Al2CaF10 in F-43m by ML-r2SCAN+U → DOS effective mass md* of the conduction band 11.4 m₀
Cd3TeO5 in P3_121 by ML-r2SCAN → DOS effective mass md* of the conduction band 0.63 m₀
CuAg2PO4 in Cc by ML-r2SCAN+rVV10 → DOS effective mass md* of the conduction band 0.81 m₀
SnAl2S4 in Cccm by ML-r2SCAN → DOS effective mass md* of the conduction band 1.79 m₀
CsRbNa6N8O24 in P63 by ML-r2SCAN → DOS effective mass md* of the conduction band 6.0 m₀
NiAlCrO4 in P4122 by ML-r2SCAN+U → DOS effective mass md* of the conduction band 5.1 m₀
AgCaSrF5 in R-3m by ML-r2SCAN → DOS effective mass md* of the conduction band 0.64 m₀
C20H12Bi2O2 in P-1 by ML-r2SCAN+rVV10 → DOS effective mass md* of the conduction band 3.8 m₀